Estimates from a network trained on simulations for known or invented materials (not calculations).

formula & space group & functional & remark & result \\
\hline
SrCaSn(100)/PbZrO3(100) interface & - & ML-r2SCAN+rVV10 & this method failed a lab check & W_sep 1.41 J m⁻² \\
BaPb2Ti2O7(02-21) & R32 & ML-r2SCAN+rVV10 & - & surface energy 0.76 J m⁻² \\
amorphous As15Ge15Si13Te57 & - & ML-r2SCAN+rVV10 & a learned potential made the glass & ΔE_form 0.06 eV/atom \\
HgCd(AsO4)(OH) & Pnma & ML-r2SCAN & - & ΔEf -1.16 eV/atom \\
Zr(0001)–BeAl2O4(101) interface & - & ML-r2SCAN+rVV10 & this method failed a lab check & W_sep 2.20 J m⁻² \\
Ba4Al6As4SeO18 & Cm & ML-HSE06 & - & predicted band gap 4.08 eV \\
Ir(001) on SrHfO3(001) (orthorhombic perovskite structure) & - & ML-r2SCAN+rVV10 & this method failed a lab check & W_sep 1.99 J m⁻² \\
amorphous Ga15Si19As18S48 (at.%) & - & an ML model of a learned potential & - & ρ 2.73 g/cm3 \\
GdRuIr2B & P4/mmm & ML-r2SCAN & - & ΔEf -0.58 eV/atom \\
Nb5Ge3(110)/Cu(110) interface, fit 3 & - & ML-r2SCAN+rVV10 & this method failed a lab check & W_sep 3.79 J m⁻² \\
Rb3AsS3 & P21/m & ML-r2SCAN+rVV10 & - & B0 16.8 GPa \\
CaYTi2Ga2Ir2Pd2 & I4/mmm & ML-r2SCAN & - & plasma energy ħω_p 3.05 eV \\
B2CrF9 & P-3m1 & ML-r2SCAN+U and HSE06 & - & optical dielectric constant 1.97 \\
K(110)–LiYF4(112) interface & - & ML-r2SCAN+rVV10 with HSE06 band edges & - & φBn 1.91 eV \\
interface of InGaAs (In content 25%) with InGaSb (In content 31.25%), (001) orientation, at the in-plane lattice constant of In0.125Al0.875Sb & - & ML-HSE06 + spin-orbit coupling & this method failed a lab check & Ec(In0.3125Ga0.6875Sb) - Ec(In0.25Ga0.75As) 0.73 eV \\
LiTlF4 & P21/c & ML-r2SCAN & - & optical dielectric constant 2.69 \\